Machine-learning estimates for known or invented materials (not simulated directly):

Within ML-DFT (r2SCAN), SiAg15Sn2 in #65 is found to have an imaginary part of the interband dielectric function at 2 eV of 10.3. Ba6Y2O in #225 was studied in ML-DFT (r2SCAN), where its imaginary part of the interband dielectric function at 2 eV equals 10.0. Sc6Ti2NbAu2C2N in #123 was studied in ML-DFT (r2SCAN), where its imaginary part of the interband dielectric function at 2 eV equals 16.3. Within ML-DFT (r2SCAN), Y2GaSn in #2 is found to have an imaginary part of the interband dielectric function at 2 eV of 14.7. Ca3MgSiIr7Pd8 in #129 was studied in ML-DFT (r2SCAN), where its imaginary part of the interband dielectric function at 2 eV equals 21.9. Within ML-DFT (r2SCAN), Rh3Ga7 in Im-3m is found to have an imaginary part of the interband dielectric function at 2 eV of 8.9. Within ML-DFT (r2SCAN), YHf4Ru5 in #123 is found to have an imaginary part of the interband dielectric function at 2 eV of 19.8. NbPd2Au8 in C2/m was studied in ML-DFT (r2SCAN), where its imaginary part of the interband dielectric function at 2 eV equals 26.3. Ta4Mo2Au in #87 was studied in ML-DFT (r2SCAN), where its imaginary part of the interband dielectric function at 2 eV equals 28.7. Ag2S3 in #166 was studied in ML-r2SCAN+rVV10, where its imaginary part of the interband dielectric function at 2 eV equals 4.84. Within ML-r2SCAN+rVV10, AgBiPS in C2 is found to have an imaginary part of the interband dielectric function at 2 eV of 8.7. La6SiP2S3 in #12 was studied in ML-r2SCAN+rVV10, where its imaginary part of the interband dielectric function at 2 eV equals 4.52.